Estimated by a model fitted to DFT

* SrRuO$_3$ (010) on Mo$_3$Ge (100): surrogate r²SCAN+rVV10 work of separation per unit area 3.81 J/m²
* I4/m Nb21S8(100) on I41md NbP(001): surrogate r²SCAN+rVV10 work of separation per unit area 4.2 J/m²
* Si (100) on rhombohedral MoS$_2$ (0001): surrogate r²SCAN+rVV10 work of separation per unit area 0.65 J/m²
* NiAl (110) on Cu$_2$S (100): surrogate r²SCAN+rVV10 (remark: this method failed a lab check: work of separation) work of separation per unit area 1.11 J/m²
* YScO$_3$ (100) on GaAs (110): surrogate r²SCAN+rVV10 work of separation per unit area 1.34 J/m²
* Yb (110) on Sc$_2$Se$_3$ (001): surrogate r²SCAN+rVV10 (remark: this method failed a lab check: work of separation) work of separation per unit area 1.47 J/m²
* TlCl (110) on LaYO$_3$ (110): surrogate r²SCAN+rVV10 work of separation per unit area 0.88 J/m²
* NbAs (103) on FePt (001): surrogate r²SCAN+rVV10 work of separation per unit area 3.31 J/m²
* AlB2-type YSi$_2$ (11$\bar{2}$0) on YF$_3$ (101): surrogate r²SCAN+rVV10 (remark: this method failed a lab check: work of separation) work of separation per unit area 0.64 J/m²
* Hf$_3$Al$_3$C$_5$ (0001) on Sr$_4$As$_2$O (001): surrogate r²SCAN+rVV10 (remark: this method failed a lab check: work of separation) work of separation per unit area 1.04 J/m²
* NbAs (001) on Ta (100): surrogate r²SCAN+rVV10 work of separation per unit area 4.61 J/m²
* Pm-3m NdCd(110) on Pnnm CaBr2(110): surrogate r²SCAN+rVV10 (remark: this method failed a lab check: work of separation) work of separation per unit area 0.48 J/m²
* V$_3$S (101) on rhombohedral Al$_2$O$_3$ (01$\bar{1}$2): surrogate r²SCAN+rVV10 (remark: this method failed a lab check: work of separation) work of separation per unit area 1.96 J/m²
* Cmcm BaZnOS(110) on R-3 CrGeTe3(0001): surrogate r²SCAN+rVV10 work of separation per unit area 0.5 J/m²
* AuZn (111) on CaCd$_2$P$_2$ (10$\bar{1}$1): surrogate r²SCAN+rVV10 (remark: this method failed a lab check: work of separation) work of separation per unit area 1.36 J/m²
* ScB$_2$ (10$\bar{1}$1) on NaYS$_2$ (10$\bar{1}$4): surrogate r²SCAN+rVV10 (remark: this method failed a lab check: work of separation) work of separation per unit area 0.9 J/m²